## aluminum silicon oxynitride glass (Al$_{0.53}$Si$_{0.47}$O$_{0.612}$N$_{0.748}$)
ML-r2SCAN with HSE06's shift results
remark: a learned potential made the glass; this method failed a lab check
estimated Tauc band gap: 4.8 eV

## amorphous Mg71Si21K8 oxide
ML-r2SCAN with HSE06's shift results
remark: a learned potential made the glass; this method failed a lab check
estimated Tauc band gap: 4.9 eV

## Ta$_{0.64}$Bi$_{0.22}$Zn$_{0.1}$Al$_{0.04}$O$_{2.09}$ glass
ML-r2SCAN with HSE06's shift results
remark: a learned potential made the glass; this method failed a lab check
estimated Tauc band gap: 4.4 eV

## Ge$_{0.61}$As$_{0.15}$S$_{0.14}$Se$_{0.1}$ glass
ML-r2SCAN with HSE06's shift results
remark: a learned potential made the glass; this method failed a lab check
estimated Tauc band gap: 0.5 eV